Surrogate-model predictions

We ran surrogate r2SCAN on migration of interstitial Lu in TiO2 [I41/amd] (anatase, charge +3) and found that its migration barrier is 1.54 eV.

When Ni on C moving with a neighbouring V_C in TiC (rock-salt) is calculated with ML-r2SCAN, the migration energy is 4.22 eV.

We ran ML-HSE06 on the +3 state of diffusing W interstitials in GaAs (zinc-blende) and found that its migration energy is 1.76 eV.

When Ta_int carrying total charge +5 in bulk 2H-WS2 is calculated with ML-predicted r2SCAN, the migration barrier is 1.41 eV.

When In migration by the interstitial mechanism in CaF2 [Fm-3m] (fluorite-type, charge +3) is calculated with estimated HSE06, the rate-limiting migration barrier is 2.27 eV.

We ran estimated r2SCAN on Fe interstitial in charge state 0 in bulk 2H-WSe2 and found that its diffusion barrier is 1.07 eV.

When vacancy-mediated Sb_N (V_N partner) in rock-salt ZrN is calculated with estimated r2SCAN, the rate-limiting migration barrier is 4.2 eV.

We ran ML-r2SCAN on F_int [+1] in bulk 2H-MoS2 and found that its kinetic barrier to long-range diffusion is 1.25 eV.

We ran ML-estimated r2SCAN on Be_Co bound to a nearest-neighbour Co vacancy in fluorite-type CoSi2 and found that its migration barrier is 2.48 eV.

We ran ML-HSE06 on Bi on interstitial sites with charge +3 in GaN [P63mc] (wurtzite) and found that its migration energy is 1.62 eV.

When palladium migration by the interstitial mechanism in CdTe [F-43m] (zinc-blende, charge +1) is calculated with estimated r2SCAN, the migration enthalpy is 0.3 eV.

We ran ML-estimated r2SCAN on Ge_W + V_W complex in W [Im-3m] (bcc) and found that its migration barrier is 2.19 eV.

We ran surrogate r2SCAN on vacancy-mediated chlorine diffusion in InP [F-43m] (zinc-blende, on P's site, paired with a vacancy of P, charge -1) and found that its migration enthalpy is 2.3 eV.

When mobile interstitial N with charge 0 in ZnS [F-43m] (zinc-blende) is calculated with ML-predicted r2SCAN, the hopping barrier for long-range diffusion is 1.41 eV.

We ran ML-estimated r2SCAN on Se_O + V_O complex with charge +2 in garnet Y3Al5O12 and found that its diffusion barrier is 2.19 eV.

When interstitial carbon diffusion in Ga2O3 [C2/m] (β-phase, charge +2) is calculated with ML-estimated r2SCAN, the rate-limiting migration barrier is 1.27 eV.